Compound  Space group  Case  Method  Remark  Ionization energy [eV]
BaTm2Te4  Pnma  (001) surface  ML-r2SCAN  4f levels left out  5.33
MgGa2GeO6  Imma, orthorhombic  (0 1 0) facet  ML-r2SCAN  -  7.31
Ra2MgH6  P-3m1  (0001) surface  ML-r2SCAN+rVV10  -  3.83
ZnSc4Hf(AsO4)6  Imm2  (152) surface  ML-r2SCAN  -  7.49
LiAuS  Fddd  (011) surface  ML-r2SCAN+rVV10  -  5.15
C24H20N2O6  P-1, triclinic  (0 0 1) facet  ML-r2SCAN  -  5.35
iron oxide (Fe9O10)  P-1, triclinic  (1 0 0) facet  ML-r2SCAN  -  3.86
RbNa2As  Fm-3m  (211) surface  ML-r2SCAN+rVV10  -  2.12
Mg2AsN3  Imm2, orthorhombic  (1 1 2) facet  ML-r2SCAN  -  5.00
gold yttrium oxide (AuY3O6)  P-1, triclinic  (1 1 0) facet  ML-r2SCAN+rVV10  -  6.00
magnesium tin sulfide (Mg2SnS4)  Fd-3m, cubic  (2 1 0) facet  ML-r2SCAN+rVV10  -  6.02
GeTe  Pnma  (011) surface  ML-r2SCAN+D4  -  4.67
K8Na12H5N5  P-43m, cubic  (2 2 1) facet  ML-r2SCAN  -  2.09
Y7As3S6  P-31m, trigonal  (2-1-12) facet  ML-r2SCAN  -  4.72
LiAlSi3C4  Pmn21, orthorhombic  (0 1 0) facet  ML-r2SCAN  -  3.21
lanthanum nickel selenide (La3NiSe4)  I-42d, tetragonal  (1 0 1) facet  ML-r2SCAN  -  3.83
Ba3Cu2O5  Immm  (110) surface  ML-r2SCAN+U  -  3.77
barium magnesium zinc oxide (BaMg12Zn9O27)  C2/c, monoclinic  (0 1 0) facet  ML-r2SCAN  -  4.80
CaTcSiO5  P21/c, monoclinic  (1 1 1) facet  ML-r2SCAN  -  5.20
NaBa(LaF4)(SO4)  Pmmn, orthorhombic  (1 0 0) facet  ML-r2SCAN  -  6.42
ThPF  R-3m, rhombohedral  (0001) facet  ML-r2SCAN  -  3.98
Na3Y4AgSe2S6  R-3m, rhombohedral  (10-14) facet  ML-r2SCAN  -  5.03
Rb3Zr2AgSn2Te8  C2  (011) surface  ML-r2SCAN+rVV10  -  4.26
Mg3Zn15Te13S5  P213, cubic  (2 1 0) facet  ML-r2SCAN+rVV10  -  5.59